Surrogate-model predictions

| crystal | functional | remark | work of separation [J/m²] |
|---|---|---|---|
| cubic ScSe (100) deposited on orthorhombic Ag2SiO3 (001) | estimated r²SCAN+rVV10 | this method failed a lab check: work of separation | 2.05 |
| tetragonal Ti5Te4 (100) deposited on hexagonal YB2 (10-10) | estimated r²SCAN+rVV10 | - | 1.68 |
| cubic ScSe (100) deposited on α-Bi2Ti4O11 (100) | estimated r²SCAN+rVV10 | this method failed a lab check: work of separation | 0.6 |
| tetragonal NbPd3 (001) deposited on L12 CuAu3 (110) | estimated r²SCAN+rVV10 | - | 3.71 |
| Im-3m Li(110) on I4/mmm Mn2Au(110) | estimated r²SCAN+rVV10 | - | 1.89 |
| Cu (111) on top of YSi (010) | estimated r²SCAN+rVV10 | this method has passed no lab check, and failed one on pairs that react | 2.33 |
| Pm-3m HoHg(110) on Fm-3m LaN(100) | estimated r²SCAN+rVV10 | this method failed a lab check: work of separation | 1.54 |
| CsCl-type SmRh (110) deposited on cubic YB6 (110) | estimated r²SCAN+rVV10 | - | 3.1 |
| α-Ga (111) deposited on tetragonal MgF2 (100) | estimated r²SCAN+rVV10 | this method failed a lab check: work of separation | 0.33 |
| R-3m Bi2Te3(0001) on P63/mmc TlInS2(0001) | estimated r²SCAN+rVV10 | - | 0.25 |
| Tl (0001) on top of Co-terminated CoSi (111) | estimated r²SCAN+rVV10 | this method has passed no lab check, and failed one on pairs that react | 1.52 |
| cubic BAs (110) deposited on cubic BaSnO3 (110) | estimated r²SCAN+rVV10 | - | 2.22 |
| fcc Co (100) deposited on tetragonal TiGa3 (101) | estimated r²SCAN+rVV10 | - | 3.78 |
| Pnma CaZrO3(100) on Pnma LaFeO3(100) | estimated r²SCAN+rVV10 | - | 3.06 |
| L12 ScRh3 (100) deposited on hexagonal WC (10-10) | estimated r²SCAN+rVV10 | - | 4.94 |
| cubic Mo3Ge (100) deposited on trigonal CaZn2As2 (0001) | estimated r²SCAN+rVV10 | this method failed a lab check: work of separation | 2.46 |
| Immm Li2PdO2(011) on Pbcm CaNb2O4(010) | estimated r²SCAN+rVV10 | - | 1.3 |
| tetragonal CuInS2 (110) deposited on hexagonal CrSi2 (10-10) | estimated r²SCAN+rVV10 | - | 1.68 |
| orthorhombic TiSi (110) deposited on cubic ZrC (100) | estimated r²SCAN+rVV10 | - | 2.3 |
| hexagonal Ti (0001) deposited on cubic KHgF3 (110) | estimated r²SCAN+rVV10 | this method failed a lab check: work of separation | 4.79 |
| body-centered tetragonal In (001) deposited on rhombohedral PdCoO2 (0001) | estimated r²SCAN+rVV10 | - | 3.62 |
| Pm-3m CoAl(110) on P63/mcm Sc5Si3(10-10) | estimated r²SCAN+rVV10 | - | 3.6 |
| P-43m Cu3NbS4(110) on Pnma CsPbBr3(010) | estimated r²SCAN+rVV10 | - | 0.62 |
| hexagonal YGa2 (0001) deposited on rhombohedral KNdTe2 (0001) | estimated r²SCAN+rVV10 | this method failed a lab check: work of separation | 0.49 |
| Cu3Au-type PaIr3 (100) deposited on orthorhombic PtSi (011) | estimated r²SCAN+rVV10 | - | 4.27 |
| orthorhombic ZrSi (001) deposited on fcc Pt (100) | estimated r²SCAN+rVV10 | - | 5.15 |
| P63/mmc CuAlO2(10-10) on C2/m HgCdO2(11-1) | estimated r²SCAN+rVV10 | - | 0.78 |
| Fm-3m RbBr(100) on R-3 NiTiO3(10-11) | estimated r²SCAN+rVV10 | - | 0.51 |
| hexagonal TaB2 (10-11) deposited on P-AuBr (001) | estimated r²SCAN+rVV10 | this method failed a lab check: work of separation | 0.44 |
| cubic Pd16S7 (110) deposited on cubic NbRuSb (110) | estimated r²SCAN+rVV10 | this method failed a lab check: work of separation | 2.92 |
| Fm-3m AcH2(111) on Cmcm SnSe(010) | estimated r²SCAN+rVV10 | this method failed a lab check: work of separation | 0.83 |
| tetragonal Ti4O5 (001) deposited on bcc V (100) | estimated r²SCAN+rVV10 | - | 4.57 |